Neither calculated nor measured, every value below is a machine-learned model's estimate of what the named method would find. Some random noise has been added.

In the surrogate r2SCAN description of the interface between Ba(110) and calcium hexaboride-type LaB6(111) containing O at a coverage of 1.75 ML (remark: not checked against measurements), the relaxed separation energy per unit area is 0.9 J/m2.
Next is the first-neighbour pair formed by Cd occupying one Si site and an interstitial F atom in SiGe, ordered as zinc blende (the real alloy is random), where surrogate HSE06 puts the neutral complex binding energy at about 0.68 eV.
Method: surrogate r2SCAN; property: best-site segregation energy (interface minus semiconductor interior); structure: the NiGa/Si(001) heterointerface hosting a single Al interstitial (remark: an idealized interface); value: -2.4 eV.
System: N occupying one Si site at the interface of Re on Si(110) (remark: an idealized interface); functional: surrogate r2SCAN; segregation energy (minimum dopant energy over interface sites minus its energy within the semiconductor): -3.08 eV.
Density functional theory with surrogate r2SCAN puts the relaxed film-substrate work of separation for the Cu3Au(111)-on-Co2Si-type Ni2Si(101) interface carrying B at 1/4 monolayer coverage (remark: not checked against measurements) at 2.58 J/m2.
Density functional theory with surrogate r2SCAN puts the segregation energy (final minus initial energy as the dopant leaves the semiconductor interior for the best interface site) for one P atom in place of a host Ge atom located at the Ge(001)/NiSi (MnP type) boundary (remark: an idealized interface) at about -1.6 eV.
According to surrogate HSE06, the binding energy (separated minus paired, all defects neutral) for the first-neighbour pair formed by one W atom in an interstitial position and a single Mn interstitial in zinc-blende BAs equals 1.1 eV.
System: the Bi-on-Se substitution and a single Na adatom side by side in monolayer WSe2; functional: surrogate HSE06; pair binding energy (neutral charge states, negative if unbound): about 1.49 eV.
Checked the surrogate r2SCAN work of adhesion (energy per area to part the interface into relaxed surfaces, leaving the impurity where the energy is lower) for the Sn(100)/LiNbO3(11-20) (lithium niobate structure) boundary decorated with 10.6 atoms of F per square nanometre (remark: not checked against measurements) and got 1.0 J/m2.
System: a single Te2S2V defect in Ge (Fd-3m); functional: surrogate HSE06; total neutral-cluster binding energy: 8.9 eV.
The value we adopt for the surrogate r2SCAN+rVV10 relaxed work of separation of the Nb(110)/Nb2O5(111) (B-type pentoxide structure) stack with an amount of B equivalent to 0.23 ML between the layers (remark: this method failed a lab check: a work of adhesion's change between two substrates) is 2.11 J/m².
Based on surrogate r2SCAN+rVV10, the film-substrate work of separation (including relaxation, with the impurity remaining on the surface where it is more stable) for a layer of Ni(111) on a substrate of ZnAl2O4(001) (spinel structure) with 6.2 atoms of O per square nanometre sandwiched between them (remark: this method failed a lab check: a work of adhesion's change between two substrates) is estimated at 1.4 J/m².
Within surrogate r2SCAN+rVV10, the work of separation after relaxation for the Mg(0001)/LiF(110) (rock salt structure) stack with Si at an areal density of 11.5 nm^-2 between the layers (remark: this method failed a lab check: a work of adhesion's change between two substrates) comes to 0.7 J/m².
Estimated impurity-modified work of separation for an overlayer of Tl(0001) on rhombohedral MoB2-type MoB2(01-12) with an amount of Cl equivalent to 1.50 ML at the buried interface (remark: this method has passed no lab check, and failed one on pairs that react) (surrogate r2SCAN+rVV10): 2.4 J/m².
The short answer is that the surrogate HSE06 complex binding energy (sum of the two neutral formation energies minus that of the neutral pair) for the F-on-O substitution in the first coordination shell of an extra Pd atom between lattice sites in HfSiO4 is 0.7 eV.
Surrogate HSE06 | In occupying one Si site with Cd on the Si sublattice as its nearest neighbour in SiGe | defect-pair binding energy (all species neutral, positive for attraction) | 0.25 eV
Entry for a single Hf interstitial and a vacancy left by a missing Sb atom in adjacent positions in the GaSb lattice (remark: all defects neutral): surrogate HSE06 defect-defect binding energy = about 1.9 eV.
